Estimated by a model fitted to DFT

compound; method; remark; work of separation W_sep [J m-2]
I4/m Zr5Te4(100) on P-4m2 Ga2AsP(112) [zincblende (110)]; estimated r²SCAN+rVV10; this method failed a lab check: work of separation; 0.93
InN(0001)B on a tetragonal ZrO₂(101) substrate; estimated r²SCAN+rVV10; -; 2.62
LiRhO₂(101̄4) on a PbS(111) substrate; estimated r²SCAN+rVV10; -; 0.67
Pm-3n Mo3Ga(111) on Fm-3m PrH2(111); estimated r²SCAN+rVV10; -; 2.93
Ir(110) on a TaIr₃(100) substrate; estimated r²SCAN+rVV10; -; 6.04
R-3m Sb(0001) on I4/mcm Ta2Ni(101); estimated r²SCAN+rVV10; -; 2.8
I4/mmm Sr3Ti2O7(001) on I-42d CuInTe2(001); estimated r²SCAN+rVV10; -; 0.38
P63/mmc NiSb(10-11) on P6/mmm YGa2(0001); estimated r²SCAN+rVV10; -; 2.97